Q: What does ML-r2SCAN with HSE06 band edges give for the Pt₃Sn/silicon(100) contact, with Sc segregation (remark: this method failed a lab check)?
A: The electron barrier is 0.56 eV.

Task: estimate the ML-r2SCAN+rVV10 result for amorphous Si63B37 oxynitride with 50% N (remark: a learned potential made the glass).
Answer: formation energy -1.81 eV/atom

Q: What does an ML model of a dielectric-dependent hybrid+SOC give for the β-(AlₓGa₁₋ₓ)₂O₃ (x = 0.75)/β-(AlₓGa₁₋ₓ)₂O₃ (x = 0.625) heterojunction on a (001) β-Ga₂O₃ substrate (remark: this method failed a lab check)?
A: The electron barrier from the first layer into the second is -0.17 eV.

Task: estimate the ML-DD-RSH-CAM result for a Mg atom occupying a Gd lattice site in gadolinium gallium garnet (#230) (remark: further charges may be stable).
Answer: transition level above valence band (0/-1) 2.04 eV

Task: estimate the ML-DFT (r2SCAN) result for the neutral Ta vacancy in C₅Ta₈ (#186) (Ta-rich chemical potentials).
Answer: defect formation energy 3.15 eV

Q: What does ML-DFT (r2SCAN) give for Ag₉As₆NNbO₂₅Sc₃ (#2)?
A: The static permittivity is 14.5.

Task: estimate the ML-DFT (r2SCAN) result for InLa₄NiPtZn₃ (#166).
Answer: energy of formation -0.56 eV/atom

Q: What does ML-DFT (r2SCAN) give for ScCu6Au6 (Immm)?
A: The shear modulus is 36.1 GPa.